At the ML-r2SCAN+rVV10 level, Si0.55Zr0.29B0.16OxNy glass (N/(N+O) = 0.5) (remark: a learned potential made the glass) shows a formation energy of -2.08 eV/atom.

According to ML-r2SCAN+rVV10, Zr0.43Si0.33Ti0.24O2 glass (remark: a learned potential made the glass) has a formation energy of -3.32 eV/atom.

According to ML-r2SCAN+rVV10, amorphous C42H14Si20O24 at 2.348 g/cm³ (remark: a learned potential made the glass) has a formation energy of -0.67 eV/atom.

At the ML-r2SCAN+rVV10 level, Y0.62Ta0.38O1.88 glass (remark: a learned potential made the glass) shows a formation energy of -3.57 eV/atom.

At the ML-r2SCAN+rVV10 level, Zr0.58W0.22Bi0.2O2.12 glass (remark: a learned potential made the glass) shows a formation energy of -2.89 eV/atom.

According to ML-r2SCAN+rVV10, Ta0.66Mg0.21Y0.13O2.055 glass (remark: a learned potential made the glass) has a formation energy of -3.15 eV/atom.

At the ML-r2SCAN+rVV10 level, amorphous B61Si23Cr16 oxynitride with 47% N (remark: a learned potential made the glass) shows a formation energy of -1.73 eV/atom.

At the ML-r2SCAN+rVV10 level, In0.75Zn0.19W0.06O1.495 glass (remark: a learned potential made the glass) shows a formation energy of -1.79 eV/atom.

According to ML-r2SCAN+rVV10, Si0.88Pb0.12O1.88 glass (remark: a learned potential made the glass) has a formation energy of -2.84 eV/atom.

At the ML-DFT (r2SCAN) level, Ca74Mo26 glass (remark: a learned potential made the glass) shows a formation energy of 0.23 eV/atom.

According to ML-r2SCAN+rVV10, amorphous Si93Ba7 oxynitride with 9% N (remark: a learned potential made the glass) has a formation energy of -2.79 eV/atom.

At the ML-r2SCAN+rVV10 level, In0.64Ge0.23W0.13O1.81 glass (remark: a learned potential made the glass) shows a formation energy of -1.86 eV/atom.

At the ML-r2SCAN+rVV10 level, La0.45Ti0.44Al0.11O1.72 glass (remark: a learned potential made the glass) shows a formation energy of -3.57 eV/atom.

At the ML-r2SCAN+rVV10 level, B16C77N7 glass (ρ = 2.093 g/cm³) (remark: a learned potential made the glass) shows a formation energy of 0.36 eV/atom.

At the ML-r2SCAN+rVV10 level, Ge8Sn47Te45 glass (remark: a learned potential made the glass) shows a formation energy of -0.05 eV/atom.

According to ML-r2SCAN+rVV10, Sn0.5Zn0.27Al0.23O1.615 glass (remark: a learned potential made the glass) has a formation energy of -2.03 eV/atom.